Machine-learning estimates, not calculations

the B1 ThSe(100)/matlockite-type BaHCl(101) interface was studied in surrogate r²SCAN+rVV10 (remark: this method failed a lab check: work of separation), where its work of separation (WoS) equals 0.99 J m⁻².
Cr(110) on Y-ended YB2(11−21) (aluminium diboride structure) was studied in surrogate r²SCAN+rVV10 (remark: this method has passed no lab check, and failed one on pairs that react), where its interfacial cleavage energy equals 2.36 J m⁻².
Y(0001) on Hf-ended HfB2(0001) (aluminium diboride structure) was studied in surrogate r²SCAN+rVV10 (remark: this method has passed no lab check, and failed one on pairs that react), where its interfacial cleavage energy equals 3.15 J m⁻².
Al3Sc(111) on MgTiO3(0001) (ilmenite structure) was studied in surrogate r²SCAN+rVV10 (remark: this method failed a lab check: a work of adhesion's change between two substrates), where its interfacial cleavage energy equals 0.97 J m⁻².
R-3 BaSnF6 (01-12)/I-42m Ag2BaGeS4 (001) was studied in surrogate r²SCAN+rVV10, where its work of separation (WoS) equals 0.41 J m⁻².
Within surrogate r²SCAN+rVV10, Sn(100) on CaWO4(112) (scheelite structure) (remark: this method failed a lab check: a work of adhesion's change between two substrates) is found to have an interfacial cleavage energy of 0.45 J m⁻².
Within surrogate r²SCAN+rVV10, I-42d CuInSe2(101) on P63mc CdBr2(0001) is found to have a work of separation (WoS) of 0.15 J m⁻².
Sb(0001) bonded to Nb$_{2}$C(01$\bar{1}$1) was studied in surrogate r²SCAN+rVV10 (remark: this method has passed no lab check, and failed one on pairs that react), where its interfacial cleavage energy equals 1.54 J m⁻².
Within surrogate r²SCAN+rVV10, the tetragonal CoPt(001)/D03-ordered Fe$_{3}$Al(100) interface is found to have a work of separation (WoS) of 4.99 J m⁻².
Within surrogate r²SCAN+rVV10, the rhombohedral YOF(01$\bar{1}$2)/tetragonal TeO$_{2}$(110) interface is found to have a work of separation (WoS) of 0.64 J m⁻².
the hexagonal Hf$_{3}$Al$_{3}$C$_{5}$(0001)/rhombohedral NaErS$_{2}$(10$\bar{1}$4) interface was studied in surrogate r²SCAN+rVV10 (remark: this method failed a lab check: work of separation), where its work of separation (WoS) equals 1.38 J m⁻².
the orthorhombic CaZrO$_{3}$(100)/rhombohedral MoS$_{2}$(0001) interface was studied in surrogate r²SCAN+rVV10, where its work of separation (WoS) equals 0.46 J m⁻².
Within surrogate r²SCAN+rVV10, the rhombohedral NaBiO$_{3}$(0001)/tetragonal CdAs$_{2}$(100) interface is found to have a work of separation (WoS) of 0.85 J m⁻².
Within surrogate r²SCAN+rVV10, P-1 HfZrO4(001) [baddeleyite (001)] on I41/a CaWO4(001) is found to have a work of separation (WoS) of 2.36 J m⁻².
I4/mmm HfH2(101) on Fm-3m Rb2O(110) was studied in surrogate r²SCAN+rVV10 (remark: this method failed a lab check: work of separation), where its work of separation (WoS) equals 1.08 J m⁻².
Within surrogate r²SCAN+rVV10, the orthorhombic YGe(111)/cubic Na$_{2}$Se(110) interface (remark: this method failed a lab check: work of separation) is found to have a work of separation (WoS) of 0.93 J m⁻².
Within surrogate r²SCAN+rVV10, P-4m2 AlGaAs2(100) [zincblende (110)] on Fm-3m Rb2O(111) is found to have a work of separation (WoS) of 0.41 J m⁻².
Within surrogate r²SCAN+rVV10, the cubic CeO$_{2}$(110)/orthorhombic perovskite GdGaO$_{3}$(100) interface is found to have a work of separation (WoS) of 1.87 J m⁻².
R-3m Ba2NF(0001) on I222 Ag2BaSnSe4(010) was studied in surrogate r²SCAN+rVV10, where its work of separation (WoS) equals 0.84 J m⁻².
the fcc Cu(100)/tetragonal BaCu$_{2}$O$_{2}$(001) interface was studied in surrogate r²SCAN+rVV10 (remark: this method failed a lab check: work of separation), where its work of separation (WoS) equals 1.45 J m⁻².
the zinc-blende BN(111)B/rhombohedral Ga$_{2}$O$_{3}$(0001) interface was studied in surrogate r²SCAN+rVV10, where its work of separation (WoS) equals 3.62 J m⁻².
Within surrogate r²SCAN+rVV10, the cubic BaMoO$_{3}$(110)/cubic Si(100) interface (remark: this method failed a lab check: work of separation) is found to have a work of separation (WoS) of 2.7 J m⁻².
the cubic Ti$_{2}$C(111)/TaN(10$\bar{1}$1) (P$\bar{6}$m2) interface was studied in surrogate r²SCAN+rVV10, where its work of separation (WoS) equals 4.4 J m⁻².
Within surrogate r²SCAN+rVV10, Pm-3n Mo3Si(100) on Fm-3m Ag(110) is found to have a work of separation (WoS) of 2.57 J m⁻².
the tetragonal BaNb$_{4}$O$_{6}$(001)/hexagonal Tm(0001) interface was studied in surrogate r²SCAN+rVV10, where its work of separation (WoS) equals 2.94 J m⁻².
Within surrogate r²SCAN+rVV10, the cubic SrS(100)/tetragonal MgH$_{2}$(110) interface is found to have a work of separation (WoS) of 0.49 J m⁻².
Within surrogate r²SCAN+rVV10, the CsCl-type TbMg(100)/NaCl-type TmN(100) interface (remark: this method failed a lab check: work of separation) is found to have a work of separation (WoS) of 2.09 J m⁻².
the D019 Ti$_{3}$Al(0001)/full-Heusler Co$_{2}$MnSn(100) interface was studied in surrogate r²SCAN+rVV10, where its work of separation (WoS) equals 4.89 J m⁻².
the hexagonal SrPd$_{5}$(10$\bar{1}$0)/hexagonal MoP(10$\bar{1}$1) interface was studied in surrogate r²SCAN+rVV10, where its work of separation (WoS) equals 3.46 J m⁻².
the β-Co(111)/cubic K$_{2}$PdCl$_{6}$(111) interface was studied in surrogate r²SCAN+rVV10 (remark: this method failed a lab check: work of separation), where its work of separation (WoS) equals 1.49 J m⁻².
Within surrogate r²SCAN+rVV10, the C49 ZrSi$_{2}$(021)/cubic LiBr(110) interface (remark: this method failed a lab check: work of separation) is found to have a work of separation (WoS) of 0.3 J m⁻².
the rhombohedral Y$_{2}$C(0001)/rhombohedral MgPdF$_{6}$(0001) interface was studied in surrogate r²SCAN+rVV10 (remark: this method failed a lab check: work of separation), where its work of separation (WoS) equals 7.71 J m⁻².